Formula & Space group & Case & Method & Work function [eV] \\
\hline
Hf2Zr2HgC3Cd2 & P-3m1 & (0001) surface & ML-r2SCAN & 4.32 \\
Zn$_{24}$Ge$_2$Pd$_{11}$Au$_7$ (001) surface & Pm & - & ML-r2SCAN & 4.54 \\
Ca6MnCd2In4Pd2 & P31m & (0001) surface & ML-r2SCAN & 2.86 \\
MgPd (310) surface & Pm-3m & - & ML-r2SCAN & 3.89 \\